About these data: all values are estimated by a machine-learned model of the named method and are neither calculated nor measured. Some random noise has been added.

At the estimated r2SCAN meta-GGA level, the segregation energy for an interstitial copper atom at the junction of GdSi$_2$ and Si(110) (remark: an idealized interface) is about -1.5 eV.
When interstitial palladium at the interface of NiSi on SiGe(110) (remark: an idealized interface) is treated with estimated r2SCAN meta-GGA, the segregation energy per atom (most stable interface position minus a position inside the semiconductor) is -1.4 eV.
With estimated HSE06 hybrid DFT, the interstitial-to-cluster binding energy for the Nb_i defect added to a single Al4V defect in germanium (remark: all defects neutral) is 2.2 eV.
Entry for a film of Sn(100) on TiSi$_2$(001) (C54 structure) with 3.4 atoms of nitrogen per square nanometre at the interface (remark: not checked against measurements): estimated r2SCAN meta-GGA relaxed film-substrate work of separation = about 0.6 J/m2.
Next is a defect pair of the Co interstitial and the Li interstitial (Co_i–Li_i) in 3C-SiC (#216), where estimated HSE06 hybrid DFT puts the E_bind for neutral defects (> 0 is attractive) at 1.46 eV.
We consider the Cr_i defect placed at the Tm-on-SiGe(100) interface (remark: an idealized interface), for which the estimated r2SCAN meta-GGA minimum segregation energy (interface minus semiconductor interior, at the most favourable site) is about -1.7 eV.
Estimated r2SCAN+rVV10 relaxed separation work for the Ag(001)/Nb$_2$O$_5$(111) (B-type pentoxide type) junction incorporating 10.9 atoms of boron per square nanometre (remark: this method failed a lab check: a work of adhesion's change between two substrates): about 1.5 J/m2.
Estimated binding energy of the complex for neutral pair from neutral constituents (> 0 is attractive) for the silver interstitial neighboring the gold interstitial in GaP (estimated HSE06 hybrid DFT): 1.9 eV.
Property: segregation energy per atom (most stable interface position minus a position inside the semiconductor); system: the Sb/Ge(110) heterointerface hosting the fluorine interstitial (remark: an idealized interface); estimated r2SCAN meta-GGA value: -0.60 eV.
Modelling amorphous HfSiO$_4$ on Si(100) with an extra manganese atom between lattice sites at the interface (remark: an idealized interface; a learned potential made the glass) with estimated r2SCAN meta-GGA, one finds that the interface segregation energy (lowest-energy interface site minus semiconductor bulk site) is about 0.0 eV.
The estimated HSE06 hybrid DFT data give the interstitial-to-cluster binding energy for diamond-cubic Ge (Fd-3m) containing a single fluorine interstitial attached to the dopant-decorated vacancy Al2V (remark: all defects neutral) as about 3.5 eV.
Q: What is the estimated HSE06 hybrid DFT association energy (neutral defects, > 0 is attractive) for the complex formed by vanadium in an interstitial position and Pd in an interstitial position in Ge? A: 1.1 eV.
